Machine-learning estimates, not calculations

* Ca(111) on Ni2B(112) (CuAl2 structure): ML-r²SCAN+rVV10 (remark: this method has passed no lab check, and failed one on pairs that react) ideal work of separation (W_sep) 3.09 J m⁻²
* calcium (111) coating on B-terminated aluminium diboride-type magnesium diboride (10−14): ML-r²SCAN+rVV10 (remark: this method has passed no lab check, and failed one on pairs that react) ideal work of separation (W_sep) 1.99 J m⁻²
* tetragonal tantalum phosphide (001)/scheelite-type zirconium germanate (001): ML-r²SCAN+rVV10 (remark: this method failed a lab check: work of separation) separation work 3.28 J m⁻²
* β′-NbRu (111)/tetragonal strontium hydride bromide (001): ML-r²SCAN+rVV10 (remark: this method failed a lab check: work of separation) separation work 0.77 J m⁻²
* Pm-3m SmRh(110) on Pnma Sr3GeO(100): ML-r²SCAN+rVV10 (remark: this method failed a lab check: work of separation) separation work 1.15 J m⁻²
* rock-salt terbium arsenide (100)/trigonal tantalum hemicarbide (01-11): ML-r²SCAN+rVV10 separation work 2.11 J m⁻²
* hexagonal magnesium (10-10)/cubic aluminum arsenide (111)A: ML-r²SCAN+rVV10 (remark: this method failed a lab check: work of separation) separation work 1.02 J m⁻²
* rhombohedral KHoS2 (0001)/cubic indium phosphide (111)A: ML-r²SCAN+rVV10 separation work 0.48 J m⁻²
* orthorhombic barium germanate (001)/trigonal SrMg2Sb2 (0001): ML-r²SCAN+rVV10 separation work 0.82 J m⁻²
* R-3m KLaO2(10-14) on Cmce Bi2TeO6(010): ML-r²SCAN+rVV10 separation work 1.32 J m⁻²
* B20 PdGa (110)/trigonal tin diselenide (0001): ML-r²SCAN+rVV10 (remark: this method failed a lab check: work of separation) separation work 1.09 J m⁻²
* 6H silicon carbide (0001)B/zircon-type gadolinium vanadate (110): ML-r²SCAN+rVV10 separation work 1.8 J m⁻²
* Cmcm FeAl6(111) on P63/m Ti3Se4(10-10): ML-r²SCAN+rVV10 separation work 1.36 J m⁻²
* I41/amd Sn(101) on I4/mmm TiAl3(001): ML-r²SCAN+rVV10 separation work 2.36 J m⁻²
* tetragonal platinum(II) sulfide (001)/cubic strontium selenide (100): ML-r²SCAN+rVV10 separation work 0.34 J m⁻²
* fcc cobalt (111)/rhombohedral gallium oxide (0001): ML-r²SCAN+rVV10 (remark: this method failed a lab check: work of separation) separation work 1.36 J m⁻²
* hexagonal YGa2 (10-11)/tetragonal lanthanum oxytelluride (101): ML-r²SCAN+rVV10 (remark: this method failed a lab check: work of separation) separation work 0.91 J m⁻²
* Im-3m Li(110) on P63/mmc CuScO2(10-10): ML-r²SCAN+rVV10 (remark: this method failed a lab check: work of separation) separation work 1.18 J m⁻²
* zinc-blende zinc telluride (110)/tetragonal InGaAs2 (112) [zincblende (110)]: ML-r²SCAN+rVV10 separation work 1.16 J m⁻²
* cubic cobalt monosilicide (110)/cubic aluminum antimonide (110): ML-r²SCAN+rVV10 (remark: this method failed a lab check: work of separation) separation work 1.62 J m⁻²
* monoclinic zinc metavanadate (001)/α-SrBr2 (100): ML-r²SCAN+rVV10 separation work 0.97 J m⁻²
* nickel (111) coating on rock salt-type vanadium carbide (110): ML-r²SCAN+rVV10 (remark: this method has passed no lab check, and failed one on pairs that react) ideal work of separation (W_sep) 4.79 J m⁻²
* P-31m Li2ZrF6(10-10) on Pm-3m Ca3SnO(110): ML-r²SCAN+rVV10 separation work 0.54 J m⁻²
* hexagonal zirconium diboride (10-11)/orthorhombic Cu2SnTe3 (010): ML-r²SCAN+rVV10 separation work 1.68 J m⁻²
* rutile cobalt(II) fluoride (110)/tetragonal manganese(II) fluoride (110): ML-r²SCAN+rVV10 separation work 1.49 J m⁻²
* Fddd TiSi2(111) on Pm-3m MgPd(100): ML-r²SCAN+rVV10 separation work 3.36 J m⁻²
* Al3Sc(111) on GeO2(110) (rutile structure): ML-r²SCAN+rVV10 (remark: this method failed a lab check: a work of adhesion's change between two substrates) ideal work of separation (W_sep) 1.8 J m⁻²
* Pm-3m TmIn3(100) on Pm-3m MgAg(110): ML-r²SCAN+rVV10 separation work 1.74 J m⁻²
* tetragonal niobium phosphide (101)/cubic iron (111): ML-r²SCAN+rVV10 separation work 3.99 J m⁻²
* P-3m1 MgI2(0001) on P63/mmc MnTe(0001): ML-r²SCAN+rVV10 separation work 0.18 J m⁻²
* orthorhombic Y3Ge5 (010)/orthorhombic scandium monogermanide (111): ML-r²SCAN+rVV10 separation work 1.53 J m⁻²
* cubic CoGa (111)/rhombohedral gallium oxide (10-11): ML-r²SCAN+rVV10 (remark: this method failed a lab check: work of separation) separation work 1.96 J m⁻²